Properties predicted by machine learning for possibly hypothetical materials (not calculations).

crystal & space group & theory & result \\
\hline
Al1 Fe1 Mo2 Nb4 Zn8 & I4/mmm & ML-r2SCAN & states at Fermi level with spin-orbit coupling 0.407 per eV per atom \\
Ce5 Nb2 O12 & C2/m & ML-r²SCAN+U & log moment slope with log volume 0.19 \\